compound, symmetry, system, functional, specific surface energy [J m-2]
Li2In2SiSe6, Cc, (010) surface, ML-DFT (r2SCAN), 0.4
Mg2In9Bi, P4/mmm, (110) surface, ML-DFT (r2SCAN), 0.4
AlBe4Pt, P-6m2, (21-30)-oriented surface, ML-DFT (r2SCAN), 1.6
Sr23SnHf4O32, Cmmm, (110) surface, ML-DFT (r2SCAN), 0.6